Surrogate-model predictions for known or invented materials

Compound; Space group; System; Method; Remark; Result
amorphous Ti51Ta37Nb12 oxide; -; -; ML-r2SCAN+rVV10; a learned potential made the glass; Young's modulus 100 GPa
β-In₀.₅Ga₁.₅O₃/β-Al₀.₅In₀.₅GaO₃ heterojunction on β-Ga₂O₃(010); -; -; an ML model of a dielectric-dependent hybrid+SOC; this method failed a lab check; conduction band discontinuity ΔEc (positive if higher in the second layer) 0.39 eV
trigonal KHfIn₂Se₃ (potassium hafnium indium selenide); P3̄m1; -; ML-r2SCAN+rVV10, from the Fermi surface; -; ⟨ωp⟩ 2.97 eV
trigonal TaNbInC (tantalum niobium indium carbide); P3̄m1; (011̄1) slab; an ML model of the study of adsorption in HSE06+D4 (starting from r2SCAN's structures); -; adsorption energy ΔE_H calculated with HSE06+D4 -1.01 eV
Zr6GaSn; Pm-3; (201) surface; ML-r²SCAN; -; surface energy per unit area 1.68 J/m2
hexagonal CuGa₂AlO₅ (copper gallium aluminum oxide); P6̄m2; -; ML-r²SCAN; -; predicted energy band gap 1.50 eV
monoclinic NbO₂ (niobium dioxide); P2₁/c; (100) slab; ML-r²SCAN; -; surface energy per unit area 1.20 J/m2
monoclinic CaV₂O₆ (calcium metavanadate); C2/m; vanadium-site Ti (Ti_V); ML-HSE06; further charges may be stable; trap level Et − Ev (-1/0) 1.76 eV
PbI₂ monolayer in contact with 1T-TaSe₂; -; -; ML-r2SCAN+rVV10; -; unrelaxed work of adhesion 0.21 J/m2
YInGe2; P4/mmm; -; ML-r²SCAN; -; electrical resistivity at 300 K 19.6 uOhm cm
tetragonal Ca₂SrSi₂O₇; P4̄2₁m; -; ML-HSE06; -; formation energy per atom -3.13 eV per atom
orthorhombic BiGaS₃ (bismuth gallium sulfide); Pnma; (001) slab, from the bulk band edges; ML-HSE06; -; ionization potential (IP) 6.54 eV
cubic Bi₃S₄Cl; Fm3̄; -; ML-r2SCAN+rVV10; -; hole mass 1.70 m_e
C5A3 (pentacalcium trialuminate); -; Al and Ca on each other's sites, charge: 0; ML-r²SCAN; -; close anti-site pair energy 2.32 eV
monoclinic Pd₃Pb₈SeI₂₄; P2₁/c; -; ML-r2SCAN and r2SCAN+rVV10; -; electronic contribution to the dielectric constant 7.43
tetragonal LiCuO₂ (lithium copper oxide); I4₁/a; -; ML-r²SCAN; -; hole mass 3.8 m_e
cubic Li₂Ca₃Er₃Ti₄Pt₄; Im3̄m; -; ML-r2SCAN+rVV10; -; shear modulus G 31.4 GPa
monoclinic Tl₃Ba₂PaS₆ (thallium barium protactinium sulfide); C2/m; -; ML-r2SCAN+rVV10; -; average electron effective mass 15.2 m_e
tetragonal MgGeBi₂; P4/nmm; (111) slab; ML-r²SCAN; -; electron work function 4.06 eV
B2 TmTl (110)/monoclinic AlNbO₄ (001) interface; -; -; ML-r2SCAN+rVV10 with HSE06 band edges; "this method failed a lab check; 4f levels left out"; Schottky barrier to the conduction band 0.32 eV
P4Se3; P21/m; -; ML-r2SCAN+rVV10, without spin-orbit coupling, averaged at 300 K, over all directions; -; average hole effective mass 1.71 m_e
triclinic Sr₁₀As₂Se₇; P1̄; antisite Se on the As sublattice (Se_As), in the growth environment that most promotes this defect; ML-r2SCAN with HSE06 band edges; further charges may be stable; defect formation energy E^f for a mid-gap Fermi level -0.42 eV
orthorhombic Ca₂Ge (001) covered by orthorhombic YGe₃ (010); -; -; ML-r2SCAN+rVV10; this method failed a lab check; ideal work of separation 1.85 J/m2
amorphous Ca75Al25 oxide; -; -; ML-r²SCAN; a learned potential made the glass; static dielectric constant 12.4